These calculated values have been blurred a little, so none is exact.

Our approximate HSE06 with spin–orbit coupling estimate of the segregation energy E_seg from the bulk for the As-on-Si substitution with 4 Ti and 1 Si neighbours in the film of the a-Ti0.50Si0.50-on-Si contact (site 1, sample 1) is about -1.18 eV.
Turning to the (Li_Be–V_Be) defect complex in α-beryllia (remark: Li_Be–v_Be can rearrange into a lower defect), the approximate DFT-HSE06 (0/−) defect level above the top of the valence band amounts to 1.69 eV.
We consider Se for Si in plane 5 (site 1, with 1 Ge and 3 Si as neighbours) at a contact of amorphous Ti0.33(Si,Ge)0.67 on Si0.5Ge0.5, sample 4, for which the approximate r2SCAN (VASP, unrelaxed, k points: 4) electron barrier height shift is about -0.57 eV.
The (0/−) defect level above the top of the valence band for Be on Ga's site next to Sc on Ga's site in wurtzite GaN (P63mc), according to approximate DFT-r2SCAN, is about 0.7 eV.
For the CsO(010)/Bi2Te3(0001) heterojunction, the ΔE_c (film relative to the substrate) expected from approximate r2SCAN+rVV10 with HSE06 band edges is about 3.61 eV.
For the (C_O–Ta_Hf) defect complex in monoclinic hafnia (remark: C_O–Ta_Hf(+7) may not be converged), approximate DFT-r2SCAN gives the metastable (7+/6+) defect level above the top of the valence band as about 1.3 eV.
Applied to a vacancy of Si next to interstitial O in 4H-SiC (P63mc) (remark: v_Si–O_i(-2) can rearrange into a lower defect; v_Si–O_i can rearrange into a lower defect; v_Si can rearrange into a lower defect), approximate DFT-HSE06 gives the E_bind for V_Si²⁻ + O_i⁰ → (V_Si-O_i)²⁻ (energy cost of separating the pair) as about 2.5 eV.
Result for the (Fe_Ga–Li_Ga) defect complex in monoclinic gallium(III) oxide, approximate DFT-HSE06 level, E_bind for neutral pair from neutral constituents (energy cost of separating the pair): 0.1 eV.
Here the E_seg per defect for the Mo Σ5(310) GB with interstitial P (site 1) and substitutional Cl (large-volume site) is given by approximate DFT-r2SCAN as about -1.67 eV.
This section concerns the (N_O–Ta_Hf) defect complex in hafnia (Pca2_1), whose E_bind for N_O²⁺ + Ta_Hf⁺ → (N_O-Ta_Hf)³⁺ (energy cost of separating the pair) in approximate DFT-r2SCAN is -0.2 eV.
The entry for an interstitial Li atom at the Si0.75Ge0.25-on-Si(110) interface (incorporated dose: 1.19x10^14 at/cm2) (remark: the alloy is an ordered stand-in) records the approximate DFT-HSE06 dopant segregation energy (interface minus Si bulk) as -0.06 eV.
Modelling the (P_Si–Ti_Si) defect complex in 4H-silicon carbide with approximate DFT-HSE06, one finds that the E_bind for neutral pair from neutral constituents (energy cost of separating the pair) is about 0.74 eV.
If approximate r2SCAN+rVV10 with HSE06 band edges is used for the 2D heterostructure MgAl2S4/MoSe2 (remark: this method failed a lab check: barrier for holes), the resulting ΔE_v (bottom layer relative to the top layer) is about 0.41 eV.
Evaluating the ΔE_v (film relative to the substrate) for the Ba2PCl(10-14)/Mg3NF3(100) heterojunction with approximate r2SCAN+rVV10 with HSE06 band edges gives about 1.79 eV.
The short answer is that the approximate DFT-r2SCAN segregation energy E_seg from the In0.5Al0.5As interior for Sb replacing As or P at the interface of In0.5Al0.5As grown on InP(001) (incorporated dose: 1.43x10^14 at/cm2) is about -0.08 eV.
